Source of all values: a machine-learned model estimating the named method's output, not calculations or measurements. Some random noise has been added.

The surrogate HSE06 data give the interstitial binding energy (relative to the existing neutral cluster and a distant neutral interstitial, positive if bound) for a single Mn interstitial held at the Ga3V complex in Ge (Fd-3m) as about 2.9 eV.
Evaluating the pairing energy (isolated neutral defects minus neutral pair, positive if bound) for monolayer MoTe2 with substitutional Ge on the Te site sitting right next to Si at a site normally held by Mo with surrogate HSE06 gives about 1.4 eV.
Q: What is the surrogate HSE06 interstitial detachment energy (cost of moving the added interstitial far from the cluster, all species neutral) for the defect in Ge (Fd-3m) made by adding one Nb atom in an interstitial position to a vacant site bordered by four Ga in substitutional positions? A: 2.6 eV.
The surrogate HSE06 value of the binding energy (separated minus paired, all defects neutral) for As on the O sublattice in the first coordination shell of Bi at a site normally held by O in Al2O3 (R-3c) is 2.3 eV.
The separation energy per unit area (after relaxation, impurity kept on the side that minimizes the energy) that surrogate r2SCAN+rVV10 assigns to an overlayer of Mo(110) on rock salt-type NbC(001) with 5.0 atoms/nm² of C at the buried interface (remark: this method has passed no lab check, and failed one on pairs that react) is 3.2 J/m².
Checked the surrogate HSE06 defect-pair binding energy for the 1NN complex of Bi occupying one Zn site with the Pt_i defect in crystalline InGaZnO4, with Ga and Zn ordered in rows (remark: all defects neutral) and got about 0.5 eV.
At the surrogate r2SCAN level, the segregation energy per dopant atom for substitutional Sn on the Si site in the interfacial region of AuSn/Si(001) (remark: an idealized interface) is -0.7 eV.
If you need the defect binding energy (pair and separate parts all uncharged, positive means bound) for Zr at an interstitial site and substitutional Re on the Si site in adjacent positions in the SiGe (F-43m) lattice, surrogate HSE06 gives 2.3 eV.
Surrogate HSE06 pair dissociation energy (energy needed to split the neutral pair into isolated neutral defects) for SiGe, ordered as zinc blende (the real alloy is random) with a single Ga atom replacing Si sitting right next to an extra Cr atom between lattice sites: 1.3 eV.
According to surrogate r2SCAN, the dopant segregation energy (best interface site relative to the semiconductor interior, negative if the interface is preferred) for one Zn atom in place of a host Ge atom in the interfacial region of Gd5Si3/Ge(111) (remark: an idealized interface) equals -1.0 eV.
In this work, the segregation energy (minimum dopant energy over interface sites minus its energy within the semiconductor) for C on a host lattice site in the interfacial region of amorphous TiO2/Si(001) (remark: an idealized interface; a learned potential made the glass) at the surrogate r2SCAN level is about -0.81 eV.
For interstitial Pt immediately neighbouring a vacancy on the Se sublattice in bulk 2H-WSe2 (remark: all defects neutral), surrogate HSE06 gives the defect-pair binding energy as 2.9 eV.
For silicon containing the Pd_i defect attached to a cluster of one C substituted next to a vacancy, the trapping energy (energy released when the neutral cluster binds one more neutral interstitial) at the surrogate HSE06 level of theory is 4.3 eV.
Result for an extra Al atom between lattice sites at the Si(110) face beneath a layer of Zn (remark: an idealized interface), surrogate r2SCAN level, best-site segregation energy: -2.1 eV.
System: a vacancy with one Zn and three B on neighbouring lattice sites in silicon (remark: all defects neutral); functional: surrogate HSE06; overall binding energy: 3.62 eV.
Surrogate r2SCAN puts the interfacial segregation energy (energy at the preferred interface site, taking the semiconductor interior as zero) for the H_i defect located at the SiGe(001)/Cr boundary (remark: an idealized interface) at about -1.6 eV.
When the 1NN complex of substitutional Cu on the Ge site with the Sb-on-Ge substitution in SiGe, ordered as zinc blende (the real alloy is random) is treated with surrogate HSE06, the neutral-state binding energy is 1.39 eV.
In this work, the pairwise binding energy for a defect pair in orthorhombic Si2N2O with Al substituting for Si next to a single Cl interstitial (remark: all defects neutral) at the surrogate HSE06 level is 1.4 eV.
